Within ML-r²SCAN, Hf4PdRh3 (Pmm2) is found to have a permittivity at 633 nm (ε2) of 19.3.